Properties predicted by machine learning (not calculations).

We ran ML-DFT-r2SCAN on Zr4Ti4NbIn6Ru (P4/mmm, tetragonal) and found that its K0 is 110 GPa. When Pd3As (Pmmn, orthorhombic) is calculated with ML-DFT-r2SCAN, the shear modulus is 27.8 GPa. When Hf2MnSi3 (Fmmm) is calculated with ML-DFT-r2SCAN, the predicted Eg is 0.00 eV. When SrRh2Mn2 (I4/mmm, tetragonal) is calculated with ML-DFT-r2SCAN, the electrical resistivity at 300 K is 33.0 μΩ·cm. We ran ML-r²SCAN+rVV10 on monolayer BiOI on TiS2 and found that its work of adhesion W_adh for rigid separation is 0.23 J/m2. When Cd5In2Te8 (I-4m2, tetragonal) is calculated with ML-DFT-HSE06, the predicted Eg is 1.43 eV. We ran ML-r²SCAN+rVV10 on Cs2UO2(BrO3)4 (Cmmm, orthorhombic) and found that its formation energy from the elements is -0.86 eV per atom. We ran ML-DFT-r2SCAN on Nb3Ge in contact with InGaAs2(110) and found that its interface energy is 0.57 J/m2. We ran ML-DFT-r2SCAN on Nb3Ga on GaN(10-10) and found that its interface energy is 1.11 J/m2. We ran ML-HSE06+SOC on a Hg0.5Cd0.5S/In0.25Al0.75As0.25Sb0.75 heterostructure, (001) orientation, at the in-plane lattice constant of InP (remark: this method failed a lab check) and found that its band offset CBM(second layer) − CBM(first layer) is 1.30 eV. We ran ML-DFT-r2SCAN on BaAgMgF7 (P21/c) and found that its hole effective mass mh* is 18.8 m₀. We ran ML-r²SCAN+rVV10 with HSE06 band edges on Pnma PtGe(001) on top of P4/nmm SnO(001) (remark: this method failed a lab check) and found that its Schottky barrier to the conduction band is -0.24 eV. We ran ML-r²SCAN+rVV10 with HSE06 band edges on Mg on Na's site in Na3PTe4 (P-43m) (in the growth that favours it most) (remark: further charges may be stable) and found that its defect formation energy E^f for a mid-gap Fermi level is 0.57 eV. When Ca3VP3 (Cmcm) is calculated with ML-DFT-r2SCAN, the ε∞ is 10.4. We ran ML-r²SCAN+U+rVV10 on BiSeCl3 (C2/c, monoclinic) (calculated at 300 K) and found that its monoisotopic lattice thermal conductivity is 0.49 W m⁻¹ K⁻¹. When Rb9Mn6Cl7F14 (P3, trigonal) is calculated with ML-DFT-HSE06, the ε∞ is 2.34. When CsKB2Br8 (P-3, trigonal) is calculated with ML-r²SCAN+rVV10, the hole effective mass mh* is 5.5 m₀. We ran ML-r²SCAN+rVV10 on K3Na5Te3Se3 (P-3m1) and found that its isotopically pure average lattice thermal conductivity at 300 K (r2SCAN, BTE) is 1.07 W m⁻¹ K⁻¹. When amorphous La51Si40Fe9 oxide is calculated with ML-r²SCAN+rVV10 (remark: a learned potential made the glass), the Young's modulus E is 77 GPa. When Mg2MnUO6 (R3, rhombohedral) is calculated with ML-r²SCAN+U, the me* is 12.6 m₀. We ran ML-r²SCAN+rVV10 on the Sr-ended SrVO3(001)–Ir(001) interface (remark: this method failed a lab check) and found that its work of separation is 1.61 J/m2. When Si23.3Al9.5La2.5O64.7 glass is calculated with ML-DFT-r2SCAN (remark: a learned potential made the glass), the formation energy is -3.02 eV per atom. We ran ML-HSE06 on a learned potential's paths on Br migration by the interstitial mechanism in GeBr2 (Pnma) (charge: -1, path: the easiest) and found that its migration energy barrier is 0.16 eV. We ran ML-DFT-r2SCAN on the (30-31) surface of ClCu4Ga6 (P-6m2) and found that its E_surf is 0.62 J/m2.